A fitted model's guesses for known or invented materials (not calculations):

ML-r2SCAN run on orthorhombic Ce2Al3Ge4 (Cmce, #64) finished: formation energy = -0.50 eV per atom
ML-r2SCAN+rVV10 run on LaCaRhZn (R3m) finished: ωp = 3.16 eV
ML-r2SCAN+rVV10 run on monoclinic C11H8As2S (P21, #4) finished: shear modulus G = 5.0 GPa
ML-r2SCAN+rVV10 run on triclinic K4GeSe4 (P-1, #2) finished: estimated band gap Eg = 2.37 eV